Surrogate-model predictions

CaF2, Ga interstitial in charge state +3, fluorite-type / surrogate r2SCAN / migration barrier: 1.96 eV
Ge [Fd-3m], Hf on interstitial sites in the +2 charge state, diamond-cubic / surrogate r2SCAN / long-range migration barrier: 1.52 eV
Cu2O, Br on interstitial sites in the -1 charge state, cuprite / surrogate r2SCAN / kinetic barrier to long-range diffusion: 0.27 eV
wurtzite AlN, Te substituting N and migrating via a N vacancy in the +2 charge state / surrogate r2SCAN / migration barrier: 4.8 eV
MgO [Fm-3m], +1 state of Cl_O–V_O pair, rock-salt / ML-estimated r2SCAN / migration barrier: 4.59 eV
zinc-blende ZnS [F-43m], vanadium hopping between interstitial positions, 2+ charge state / ML-estimated HSE / migration barrier: 1.29 eV
Al2O3 [R-3c], Ba on Al moving with a neighbouring V_Al in charge state -4, corundum / ML-HSE06 / kinetic barrier to long-range diffusion: 2.72 eV
orthorhombic Si2N2O, 0 state of As on interstitial sites / ML-predicted HSE06 / energy barrier for diffusion (excluding formation): 0.65 eV
zinc-blende BAs, interstitial H with charge +1 / ML-predicted r2SCAN / migration barrier: 0.68 eV
WS2 [P63/mmc], Sr interstitial in the +2 charge state, bulk 2H / ML-predicted r2SCAN / long-range migration barrier: 1.51 eV
C, Ba_C-V_C pair with charge 0, diamond-cubic / ML-r2SCAN / rate-limiting migration barrier: 9.18 eV
SiC, mobile interstitial Hf carrying total charge +2, 4H / ML-estimated HSE06 / energy barrier for diffusion (excluding formation): 2.41 eV
zinc-blende ZnTe, interstitially diffusing Pd carrying total charge 0 / ML-predicted HSE06 / migration barrier: 0.38 eV
SiGe [F-43m], Ni(i) [0], ordered zinc-blende / estimated r2SCAN / hopping barrier for long-range diffusion: 0.47 eV
TiO2, H(i) with charge -1, anatase / ML-predicted r2SCAN / migration barrier: 0.71 eV